# Output of a DFT surrogate for materials that may not exist (not simulated directly)

formula  symmetry  functional  remark  result
PrSi2P6  Cmc21  ML-HSE06  4f levels left out  predicted band gap 1.36 eV
K2UCO6  P42/m  ML-r²SCAN  -  static dielectric constant 8.5
B10H8S2N3  C2221  ML-r2SCAN+rVV10  -  hole mass 5.7 m_e
SrZr2O5  P21  ML-r²SCAN  -  formation energy -3.60 eV/atom